Calculated results with some random noise added

According to approximate DFT-HSE06, the O self-interstitial (O(i)) in m-HfO2 has a charge-state transition level (1+/0) referenced to the VBM of 1.17 eV.
According to approximate DFT-HSE06, the Cl–Mg complex (ClC–MgSi) in 4H-SiC (No. 186) has a charge-state transition level (0/1-) referenced to the VBM of 2.75 eV.
At the approximate DFT-HSE06 level, the In–Co complex (In(Si)–Co(i)) in diamond cubic Si (No. 227) (remark: at or just beyond a band edge in HSE06) shows a charge-state transition level (1+/0) referenced to the VBM of 0.13 eV.
According to approximate DFT-HSE06, the vacancy–vacancy complex (VB–VN) in h-BN has a charge-state transition level (0/1-) referenced to the VBM of 2.08 eV.
At the approximate DFT-HSE06 level, the Mg–vacancy complex (MgIn–VIn) in bixbyite In2O3 shows a charge-state transition level (0/1-) referenced to the VBM of 2.14 eV.
According to approximate DFT-HSE06, substitutional Mg on the Zr site (MgZr) in monoclinic ZrO2 (No. 14) has a charge-state transition level (0/2-) referenced to the VBM of 1.21 eV.
According to approximate DFT-HSE06, the Ca–Mg complex (CaGa–MgGa) in wurtzite GaN (No. 186) has a charge-state transition level (0/1-) referenced to the VBM of 0.35 eV.
At the approximate DFT-HSE06 level, the Sr–vacancy complex (SrLa–VO) in rhombohedral AlLaO3 (No. 167) shows a charge-state transition level (1+/0) referenced to the VBM of 3.15 eV.
At the approximate DFT-HSE06 level, the Si–vacancy complex (SiAl–VAl) in wurtzite AlN (No. 186) shows a charge-state transition level (1-/2-) referenced to the VBM of 2.06 eV.
According to approximate DFT-HSE06, substitutional F on the O site (FO) in HfZrO4 (hafnium zirconium oxide) (No. 7) (alloy with ordered site occupancy) has a charge-state transition level (1+/0) referenced to the VBM of 5 eV.
At the approximate DFT-HSE06 level, the B–Si complex (BC–SiC) in cubic diamond (C) shows a charge-state transition level (0/1-) referenced to the VBM of 1.37 eV.
At the approximate DFT-HSE06 level, the Ge–Ge complex (GeAl–GeAl) in alpha-Al2O3 shows a charge-state transition level (2+/0) referenced to the VBM of 4.79 eV.
At the approximate DFT-HSE06 level, N on O's site next to P on Si's site in alpha-quartz SiO2 (P3221) shows a charge-state transition level (1+/0) referenced to the VBM of 1.5 eV.
According to approximate DFT-HSE06, the F–Sn complex (FO–SnZn) in B4 ZnO has a charge-state transition level (3+/1+) referenced to the VBM of 1.3 eV.
At the approximate DFT-HSE06 level, the Ga–vacancy complex (GaMg–VMg) in MgO (magnesium oxide) (No. 225) shows a charge-state transition level (1-/3-) referenced to the VBM of 6.18 eV.
According to approximate DFT-HSE06, the N–Si complex (NO–SiGa) in InGaZnO4 (indium gallium zinc oxide) (No. 10) (alloy with ordered site occupancy) has a charge-state transition level (2+/1+) referenced to the VBM of 0.93 eV.